Crystal  Symmetry  Case  Functional  Remark  Result
AcAg<sub>4</sub>Y<sub>12</sub>  Cmmm  (151) facet  ML-RPBE  -  ΔE_N (RPBE) -3.07 eV
As<sub>9</sub>In<sub>3</sub>Mg<sub>7</sub>P<sub>8</sub>Te<sub>7</sub>  P-1  oxygen incorporated on the phosphorus sublattice  ML-HSE06  further charges may be stable  charge-state transition level (+/0) referenced to the VBM 0.46 eV
Pt<sub>2</sub>TlS<sub>3</sub> (2L)  -  -  ML-r2SCAN+rVV10  this method failed a lab check  energy per unit area required to separate the layers 0.486 J m-2
wurtzite-derived MoN<sub>4</sub>Zn<sub>3</sub>  -  molybdenum monovacancy  ML-r2SCAN with HSE06 band edges  further charges may be stable  charge-state transition level (0/-) referenced to the VBM 2.55 eV
Cr<sub>2</sub>AlC(0001)/RbH(100) stack  -  -  ML-r2SCAN+rVV10  this method failed a lab check  work per unit area to separate the interface into two free surfaces 0.96 J m-2
monolayer WSe<sub>2</sub> contacted by Ti<sub>3</sub>C<sub>2</sub>Cl<sub>2</sub>  -  -  ML-r2SCAN+rVV10 with HSE06 band edges  this method failed a lab check  Schottky barrier to the conduction band 1.14 eV
CaFe2O4-type strontium yttrium oxide  -  -  ML-r2SCAN  -  clamped-ion permittivity ε<sub>∞</sub> computed with the r2SCAN functional 3.85
In<sub>6</sub>O<sub>21</sub>Si<sub>4</sub>Ti<sub>2</sub>  Fd-3m  zinc incorporated on the indium sublattice, under the most favorable growth conditions for the defect  ML-r2SCAN with HSE06 band edges  further charges may be stable  E<sub>form</sub> (E<sub>F</sub> at midgap) 0.71 eV
AlGaPt  Cmce  (111) facet  ML-r2SCAN  -  vacuum work function 4.37 eV
GaFe5Cu5Ge  C2/m  -  ML-r2SCAN  -  modulus of elasticity in shear 57 GPa
CsAg3Mg2Si2Se8  P-4  -  ML-HSE06  -  estimated energy band gap 2.44 eV
Mg<sub>2</sub>MnO<sub>6</sub>Sn  P2<sub>1</sub>/c  (11-2) facet  ML-r2SCAN+U  -  E<sub>vac</sub> − E<sub>VBM</sub> 6.62 eV